Crystal  Space group  System  Functional  Remark  Result
Rh impurity in Mo at T = 600 K  -  -  ML-DFT-r2SCAN  -  ΔG_seg at grain boundaries -1.25 eV
orthorhombic Zn2Au2Pt(110) slab  #65  -  ML-DFT-r2SCAN  -  work function 4.71 eV
lanthanum indium zinc phosphorus oxide glass (In/(La+In+Zn+P) = 0.33, Zn/(La+In+Zn+P) = 0.21, P/(La+In+Zn+P) = 0.12)  -  -  ML-DFT-r2SCAN  a learned potential made the glass  DC dielectric constant 17.4
triclinic Sn4Tm2BaO10  #2  -  ML-r²SCAN+rVV10  -  average lattice thermal conductivity κ_L at 300 K without isotope scattering (Boltzmann transport equation, r2SCAN) 2.96 W/m·K
NbTiON glass (28.9 at.% Nb, 3.2 at.% Ti, 46.1 at.% O and 21.7 at.% N)  -  -  ML-DFT-r2SCAN  a learned potential made the glass  DC dielectric constant 30.9
monolayer Sb2Te3 on CoSi2(110)  -  -  ML-r²SCAN+rVV10 with HSE06 band edges  this method failed a lab check  n-type Schottky barrier height -0.12 eV
MgSnTeO6  P312  (10-11) surface, from the bulk band edges  ML-DFT-HSE06  -  VBM depth below vacuum 9.15 eV
Ca–Ge–Sb–S glass (17 at.% Ca, 34 at.% Ge, 13 at.% Sb and 36 at.% S)  -  -  ML-r²SCAN+rVV10  a learned potential made the glass  energy of formation -0.54 eV per atom
silicon yttrium tantalum oxide glass (Y/(Si+Y+Ta) = 0.36, Ta/(Si+Y+Ta) = 0.14)  -  -  an ML model of a learned potential  -  specific mass 4.19 g/cm³
cubic ordered Si0.6Ge0.4  #206  aluminum incorporated on the germanium sublattice (Al_Ge)  ML-DD-RSH-CAM  further charges may be stable  (-/0) thermodynamic transition level above the valence band edge 0.03 eV
niobium lanthanum hafnium oxide glass (La/(Nb+La+Hf) = 0.34, Hf/(Nb+La+Hf) = 0.24)  -  -  ML-r²SCAN+rVV10  a learned potential made the glass  Young's modulus 89 GPa
hafnium aluminum niobium oxide glass (Al/(Hf+Al+Nb) = 0.12, Nb/(Hf+Al+Nb) = 0.03)  -  -  ML-r²SCAN with HSE06's shift  a learned potential made the glass; this method failed a lab check  predicted Tauc band gap 4.85 eV
K9Mo2WF21  C2/m  -  ML-r²SCAN+U  without LO-TO splitting  highest-frequency Γ mode without LO–TO splitting 585 1/cm
phosphorus aluminum tungsten oxide glass (Al/(P+Al+W) = 0.34, W/(P+Al+W) = 0.22)  -  -  ML-r²SCAN+rVV10  a learned potential made the glass  gravimetric density 3.43 g/cm³
Cu6PdO10  P21  -  ML-r²SCAN+rVV10  -  predicted band gap 0.03 eV
nickel disilicide (110) contact to ML zirconium disulfide  -  -  ML-r²SCAN+rVV10 with HSE06 band edges  this method failed a lab check  n-type Schottky barrier height 0.35 eV
rhombohedral TlSc2S  #166  -  ML-DFT-HSE06  -  predicted band gap 0.00 eV
SrRh3BAs  Cmcm  (010) surface  ML-DFT-r2SCAN  -  work function 2.71 eV
YRu gate on amorphous hafnium oxide  -  -  ML-DFT-r2SCAN  a learned potential made the glass  work per unit area to separate the interface without relaxation 3.23 J/m2
orthorhombic Zn31GeTe24S8  #35  -  ML-HSEsol  -  predicted band gap 1.23 eV
Ge–Te glass (14 at.% Ge and 86 at.% Te)  -  -  ML-DFT-HSE06  a learned potential made the glass  predicted band gap E_g excluding band-tail states 1.20 eV
orthorhombic Ga2MnO4  #74  -  ML-r²SCAN+U  without LO-TO splitting  highest-frequency Γ mode without LO–TO splitting 701 1/cm
CuScS2(11-20) [P3m1]/tellurium dioxide (100) [P41212] stack  -  -  ML-r²SCAN+rVV10 with HSE06 band edges  -  hole barrier from the film into the substrate 2.15 eV
monoclinic GaNaP  #12  promethium incorporated on the sodium sublattice (Pm_Na)  ML-r²SCAN with HSE06 band edges  further charges may be stable; 4f levels left out  (0/+) thermodynamic transition level above the valence band edge 1.07 eV